Surrogate-model predictions

Crystal; Symmetry; System; Method; Result
cubic In2O3; -; nearest-neighbour pair of Sc occupying one In site and Mo substituting for In; ML-predicted HSE06; binding energy for all-neutral constituents 0.05 eV
hexagonal La2O3; -; nearest-neighbour pair of the Zr-on-La substitution and the Na_i defect; ML-estimated HSE06; association energy for Zr_La(-1) + Na_i(-1) → Zr_La–Na_i(-2) 0.35 eV
HfZrO4; Pc; beryllium on the zirconium site paired with calcium on the hafnium site, an ordered alloy; ML-predicted HSE06; neutral-state association energy 1.76 eV
InGaZnO4; P2/m; Ag_Ga-Ge_Ga complex, an ordered alloy; ML-estimated HSE06; binding energy, neutral complex from neutral partners 2.62 eV
monoclinic Ga2O3; -; Zr on the Ga sublattice and substitutional Mo on the Ga site side by side; ML-predicted HSE06; fixed-charge binding energy for Mo_Ga(+1) + Zr_Ga(+1) → Mo_Ga–Zr_Ga(+2) -0.3 eV
2H-WSe2; -; arsenic on the selenium site paired with a sodium atom occupying a tungsten site; surrogate HSE06; charge-conserving binding energy for As_Se(0) + Na_W(0) → As_Se–Na_W(0) 0.93 eV
wurtzite ZnO; -; interstitial H atom immediately neighbouring the Hf-on-Zn substitution; ML-estimated HSE06; binding energy (attraction positive) for Hf_Zn(+2) + H_i(+1) + 2 e⁻ → Hf_Zn–H_i(+1) -0.4 eV
o-HfO2; Pca21; zirconium substituting for hafnium beside a lutetium atom occupying a hafnium site; ML-estimated HSE06; binding energy (positive if they attract) (between neutral defects) -0.01 eV
monoclinic ZrO2; -; Sr_Zr-W_Zr pair; ML-predicted HSE06; fixed-charge binding energy (q = -2) 0.18 eV
HfSiO4; I41/amd; N replacing an O atom paired with W on the Si site; surrogate HSE06; charge-conserving binding energy for N_O(0) + W_Si(+2) → N_O–W_Si(+2) 0.46 eV
4H-SiC; -; Cd on C's site next to interstitial C; estimated HSE06; binding energy (positive if they attract) (Cd_C(+1) + C_i(+2) → Cd_C–C_i(+3)) 2.25 eV
corundum (Al2O3); -; substitutional Ti on the Al sublattice beside Be substituting for Al; ML-predicted HSE06; binding energy of the complex formed via Be_Al(+1) + Ti_Al(+1) → Be_Al–Ti_Al(+2) -0.06 eV